{"formula": "ordered Hf0.125Ti0.875As", "sg": "Fm-3m", "xc": "ML-DFT-r2SCAN", "α_V/3 at room temperature [ppm/°C]": 10.4}
{"formula": "CuPaS3", "sg": "Cmcm", "xc": "ML-r²SCAN+rVV10", "α_V/3 at room temperature [ppm/°C]": 10.8}